# Properties predicted by machine learning

[ML-r2SCAN+rVV10] Nb-Hf-Te-Zr-O glass (cation ratio Nb:Hf:Te:Zr = 60:33:4:3) (remark: a learned potential made the glass): Young's modulus = 88 GPa
[ML-r2SCAN+rVV10] SiB4.333C28 glass (2.049 g/cc) (remark: a learned potential made the glass): Young's modulus = 221 GPa
[ML-r2SCAN+rVV10] amorphous Sb43S49Se8 (remark: a learned potential made the glass): Young's modulus = 19.7 GPa
[ML-r2SCAN+rVV10] silver-germanium-tellurium glass (7 at.% Ag, 3 at.% Ge and 90 at.% Te) (remark: a learned potential made the glass): Young's modulus = 22.8 GPa
[ML-r2SCAN+rVV10] amorphous La59B35Si6 oxynitride with 23% N (remark: a learned potential made the glass): Young's modulus = 74 GPa
[ML-r2SCAN+rVV10] B-Si-Na-O glass (cation ratio B:Si:Na = 35:32:33) (remark: a learned potential made the glass): Young's modulus = 40.6 GPa
[ML-r2SCAN+rVV10] arsenic-tellurium-sulfur glass (8 at.% As, 71 at.% Te and 21 at.% S) (remark: a learned potential made the glass): Young's modulus = 18.2 GPa
[ML-DFT-r2SCAN] non-crystalline manganese-tungsten-silicon (66 at.% Mn, 16 at.% W and 18 at.% Si) (remark: a learned potential made the glass; the modulus is about 15% above a fully relaxed glass's): Young's modulus = 140 GPa
[ML-DFT-r2SCAN] non-crystalline nickel-niobium-tungsten (65 at.% Ni, 20 at.% Nb and 15 at.% W) (remark: a learned potential made the glass; the modulus is about 15% above a fully relaxed glass's): Young's modulus = 152 GPa
[ML-r2SCAN+rVV10] germanium-tellurium-selenium glass (24 at.% Ge, 33 at.% Te and 43 at.% Se) (remark: a learned potential made the glass): Young's modulus = 16.4 GPa
[ML-r2SCAN+rVV10] indium-germanium-tellurium glass (53 at.% In, 10 at.% Ge and 37 at.% Te) (remark: a learned potential made the glass): Young's modulus = 33.8 GPa
[ML-r2SCAN+rVV10] Hf30.1Y6.6O49.3N13.9 glass (remark: a learned potential made the glass): Young's modulus = 148 GPa
[ML-r2SCAN+rVV10] yttrium-nickel-carbon-nitrogen glass (40 at.% Y, 11 at.% Ni, 34 at.% C and 15 at.% N, 2.474 g/cc) (remark: a learned potential made the glass): Young's modulus = 120 GPa
[ML-r2SCAN+rVV10] germanium-silicon-selenium glass (35 at.% Ge, 25 at.% Si and 40 at.% Se) (remark: a learned potential made the glass): Young's modulus = 42.8 GPa
[ML-r2SCAN+rVV10] germanium-silicon-tellurium-selenium glass (47 at.% Ge, 17 at.% Si, 11 at.% Te and 25 at.% Se) (remark: a learned potential made the glass): Young's modulus = 46.0 GPa
[ML-r2SCAN+rVV10] amorphous Al43Si39Co18 oxide (remark: a learned potential made the glass): Young's modulus = 94 GPa